According to ML-r²SCAN+U, Ca2MoO4 in P21/c has a largest local moment of 1.1 μ_B. At the ML-r²SCAN+rVV10 level, KTl(SeH)2 in I4/m shows an E$_{CB2}$ − E$_{CB1}$ of 1.1 eV.